Properties predicted by machine learning for known or invented materials (not simulated directly):

Ca7Mn3Ni14O48 [P-1] was studied in ML-r2SCAN, where its static dielectric constant κ equals 12. Fe14BeZn [P4/mmm] was studied in ML-r2SCAN, where its G equals 58 GPa. Within ML-r²SCAN with HSE06 band edges, Ir2Si on O-terminated diamond(001) (remark: this method failed a lab check) is found to have a Schottky barrier height for electrons of 3.3 eV. Within ML-r2SCAN, Nd2Zn2Ga3Ni4Pd2 [Pnma] is found to have a formation energy per atom of -0.5 eV atom⁻¹. orthorhombic InO(NO3) [Aem2] was studied in ML-r²SCAN+rVV10, where its hole effective mass mh* equals 4 mₑ. The (100) face of tetragonal Ca4NbGa12Co2Mo [P4mm] was studied in ML-r2SCAN, where its surface energy equals 1.1 J/m^2. amorphous W21Mo19Ti10B50 was studied in ML-r2SCAN (remark: a learned potential made the glass), where its energy of formation equals -0.2 eV atom⁻¹. amorphous Si0.72Nb0.28O1.004N0.757 was studied in ML-r2SCAN (remark: a learned potential made the glass), where its low-frequency dielectric constant equals 10. rhombohedral calcium hafnium titanium oxide (Ca4Hf3TiO12) [R-3] was studied in ML-r2SCAN, where its hole effective mass mh* equals 5 mₑ. orthorhombic gadolinium nickel telluride (Gd6NiTe2) [Immm] was studied in ML-r²SCAN+rVV10, where its unscreened plasma frequency equals 1.7 eV. Within ML-HSE06+SOC, the Cd0.9375Zn0.0625Te/Mg0.25Cd0.75Te interface, strained to CdTe (001) (remark: this method failed a lab check) is found to have a conduction-band edge of Cd0.75Mg0.25Te above that of Zn0.0625Cd0.9375Te of 0.2 eV. Within ML-r2SCAN, amorphous (Nb2O5)0.389(BaO)0.5(HfO2)0.111 (remark: a learned potential made the glass) is found to have a low-frequency dielectric constant of 16.